ML-r2SCAN+rVV10 with HSE06 band edges predicts that R-3 MgPSe3(0001) on P-3m1 Ge2Sb2Te5(0001) has a conduction offset (film less substrate) of 0.74 eV.

ML-r2SCAN gives tetragonal InPt3La2Ge4 [P-4m2, No. 115] a resistivity times mean free path along best axis of 14.8 ×10⁻¹⁶ Ω m².

ML-r2SCAN+rVV10 shifted to the HSE06 gap gives tetragonal MgRb2I2F2 [I4/mmm, No. 139] a refractive index at 589 nm (across c) of 1.77.

ML-r2SCAN predicts that cubic Au6Ca2Ge [Fm-3m, No. 225] has a daylight through a 10 nm film of 28.9 %.

ML-r2SCAN predicts that hexagonal Ir3Sn3Zn2EuBa3 [P-62m, No. 189] has a resistivity times mean free path of 31.6 ×10⁻¹⁶ Ω m².

ML-r2SCAN gives monoclinic La3SiSn3As2 [C2/m, No. 12] a colour CIELAB (L*) of 74.6.

ML-r2SCAN gives orthorhombic RuV3 [Immm, No. 71] a reflectance (650 nm) of 62.4 %.

ML-r2SCAN shifted to the HSE06 gap gives tetragonal Ag4Fe2Ge2SeS7 [I-42m, No. 121] an onset of direct absorption at 10 per μm of 2.41 eV.

ML-r2SCAN gives Ba2YGa [Cmcm] an elastic constant (C13) of 12 GPa.

ML-r2SCAN shifted to the HSE06 gap predicts that rhombohedral K5Cs3Cl8 [R-3m, No. 166] has a refractive index at long wavelengths of 1.560.

ML-r2SCAN+rVV10 gives the (13-3) surface of Sr9Y2S12 [C2/m] a predicted gap at face of 2.60 eV.

ML-r2SCAN gives cubic ZnAgYLa [F-43m, No. 216] a universal anisotropy index of 0.280.

ML-r2SCAN gives orthorhombic Au5Ca6 [Immm, No. 71] a cohesive energy with spin-orbit coupling of 3.52 eV/atom.

ML-r2SCAN predicts that La24P4Pd7I [P-62m] has a reflectance (550 nm) of 53.8 %.

ML-r2SCAN predicts that trigonal Sn3AlTa24Ge4 [P-3m1, No. 164] has a vibrational free energy (298 K) of -33 meV/atom.

ML-r2SCAN gives orthorhombic TiMnSi [Pnma, No. 62] an elastic constant (C66) of 132.6 GPa.

ML-r2SCAN predicts that monoclinic Ni2Sc2Si [C2/c, No. 15] has an interband ε2 (3 eV) of 12.3.

ML-r2SCAN gives monoclinic TaScMg2N4 [P2/m, No. 10] a hydrostatic bulk modulus of 197 GPa.

ML-r2SCAN+rVV10 predicts that Na3CrSn2Se6 [P21/m] has a predicted band gap with spin-orbit coupling of 0.02 eV.

ML-r2SCAN gives YZrCoGa [F-43m] a colour CIELAB (L*) of 75.9.

ML-r2SCAN gives tetragonal InRu5V4 [P4/mmm, No. 123] an elastic constant (C33) of 333 GPa.

ML-rev-vdW-DF2 gives tetragonal Zr2SeI2 [I4/mmm, No. 139] a net moment of 0.000 μB/atom.

ML-r2SCAN gives Sr5Ag2Sn [I4/mcm] a reflectance (633 nm) of 54.1 %.

ML-r2SCAN+U gives orthorhombic Sn2MnCu2O8 [Pmn21, No. 31] a predicted least direct gap of 1.08 eV.

ML-r2SCAN predicts that tetragonal Hg2Ca3 [P4/mbm, No. 127] has a resistivity times mean free path along best axis of 14.7 ×10⁻¹⁶ Ω m².

ML-r2SCAN predicts that tetragonal AuRuNi4Al8Ti2 [P-4m2, No. 115] has a magnetisation of 0.018 T.

ML-r2SCAN+U predicts that In2AlVO6 [R3] has an isochoric specific heat at 298 K of 0.466 J/(g K).

ML-r2SCAN gives hexagonal BRuP [P-62m, No. 189] a reflectance (633 nm) of 46.1 %.

ML-r2SCAN predicts that cubic Cu21Ga3Se20S4 [F-43m, No. 216] has a net moment of 0.000 μB/atom.

ML-r2SCAN+rVV10 gives CsCaMgSnBr7 [C2/m] a distance to the next conduction band of 0.26 eV.

ML-r2SCAN gives Ca2Bi2OsRu3O12 [P-6m2] a transverse sound speed of 2.75 km/s.

ML-r2SCAN gives monoclinic LaAs2Si [Pm, No. 6] an elastic constant (C12) of 43 GPa.